Read every value below as a machine-learned estimate of what the stated method would give, not as a calculation or measurement. Some random noise has been added.

System: Pd-ended delafossite-type PdCoO2(0001) covered first with 10.4 N atoms per square nanometre and then with Au(111) (remark: not checked against measurements); functional: ML-estimated r2SCAN; relaxed separation work (lower of the values for leaving the impurity on the film or on the substrate): 0.2 J/m².
Going by ML-estimated r2SCAN+rVV10, the work of separation for the Na(110)/BaO(001) (rock salt structure) boundary decorated with 1.00 ML of C (remark: this method failed a lab check: a work of adhesion's change between two substrates) should be 0.6 J/m2.
Method: ML-estimated r2SCAN; property: interfacial work of separation; structure: Pd(001) in contact with Pd-ended delafossite-type PdCoO2(0001) across an interface containing N at 9.7 atoms per nm² (remark: not checked against measurements); value: 2.24 J/m2.
The table lists the ML-estimated r2SCAN relaxed work of separation for W(110) in contact with MnP-type PtSi(111) across an interface containing O at 2/3 monolayer coverage (remark: not checked against measurements) as 1.3 J/m2.
For the Li(110)/wurtzite-type ZnO(10-10) interface with B at an areal density of 7.0 nm^-2 (remark: not checked against measurements), the relaxed separation work expected from ML-estimated r2SCAN is 1.3 J/m².
